Within ML-r2SCAN, the Ta3Pb/zirconia interface (remark: a learned potential made the glass; this method failed a lab check) is found to have an effective work function of 4.11 eV.
Within ML-r2SCAN, the crystalline PtWN2/hafnium oxide interface (remark: a learned potential made the glass; this method failed a lab check) is found to have an effective work function of 4.69 eV.
crystalline MoNbC2 on amorphous HfO2 was studied in ML-r2SCAN (remark: a learned potential made the glass; this method failed a lab check), where its effective work function equals 4.27 eV.
the crystalline Ti3NbC4/hafnium oxide interface was studied in ML-r2SCAN (remark: a learned potential made the glass; this method failed a lab check), where its effective work function equals 4.44 eV.
Within ML-r2SCAN, the Mo3Ir/alumina interface, with 7 O/nm² at the interface (remark: a learned potential made the glass; this method failed a lab check) is found to have an effective work function of 5.07 eV.
the Co3Cr/zirconia interface was studied in ML-r2SCAN (remark: a learned potential made the glass; this method failed a lab check), where its effective work function equals 4.33 eV.
the crystalline Ti3HfN4/hafnium silicate interface, with 4.5 O/nm² at the interface was studied in ML-r2SCAN (remark: a learned potential made the glass; this method failed a lab check), where its effective work function equals 5.15 eV.
the Rh3W/hafnium silicate interface was studied in ML-r2SCAN (remark: a learned potential made the glass; this method failed a lab check), where its effective work function equals 4.68 eV.
the Ta3Sb/hafnium oxide interface, with 2 O/nm² at the interface was studied in ML-r2SCAN (remark: a learned potential made the glass; this method failed a lab check), where its effective work function equals 4.12 eV.
the Ru3Co/hafnium silicate interface was studied in ML-r2SCAN (remark: a learned potential made the glass; this method failed a lab check), where its effective work function equals 4.65 eV.
the crystalline nickel monocarbide/alumina interface was studied in ML-r2SCAN (remark: a learned potential made the glass; this method failed a lab check), where its effective work function equals 4.43 eV.
the crystalline Mo3VC4/zirconia interface, with 7 O/nm² at the interface was studied in ML-r2SCAN (remark: a learned potential made the glass; this method failed a lab check), where its effective work function equals 4.41 eV.